Compound, Space group, System, Functional, Result
HgMnTeSe, R3m, -, ML-r²SCAN+rVV10 and HSE06, largest shear thickness coupling k2 2 %
Sc2MgHg4Zn, R-3m, -, ML-DFT (r2SCAN), interband ε2 (1 eV) 31
RbTa(NO₄)₂, C2/m, -, ML-hybrid DFT (HSE06), estimated least direct gap with spin-orbit coupling 5.1 eV
ordered Mg₀.₂₅Hg₀.₇₅S, I4̄2m, -, ML-r²SCAN shifted to the HSE06 gap, direct absorption at 589 nm 7 per μm
MnNi3Ga, Amm2, -, ML-DFT (r2SCAN), resistivity times mean free path 11 ×10⁻¹⁶ Ω m²
Ba₄Y₂Tl₅HgO₁₄, Pmmm, -, ML-DFT (r2SCAN), cohesive energy 4.6 eV/atom
monoclinic TaAs₂ (201̄)/orthorhombic Mo₂C (010), -, -, ML-r²SCAN+rVV10, shortest distance across 2.1 Å
IrPt₃Al₄, Pm, -, ML-DFT (r2SCAN), daylight through a 10 nm film 29 %
Mg4Te3O, Pmm2, -, ML-r²SCAN+rVV10, hole density of states mass 1.3 m_e
Immm Nb3B4(001) on Fm-3m Cs2SnCl6(111), -, -, ML-r²SCAN+rVV10, shortest distance across 2.5 Å
ordered RbGaTe₀.₅S₁.₅, Cm, -, ML-hybrid DFT (HSE06), estimated least direct gap with spin-orbit coupling 3.2 eV
RaY₂Si₂O₇F₂, P1̄, temperature: 300 K, ML-DFT (r2SCAN), median lifetime (heat carriers) 10 ps